Surrogate-model predictions

Ag2O(100)/InGaO3(10-12) by ML-predicted r2SCAN+rVV10 => work of separation 1.25 J/m²
FeP2(101)/Cu2CdSnS4(001) by ML-predicted r2SCAN+rVV10 => work of separation 0.94 J/m²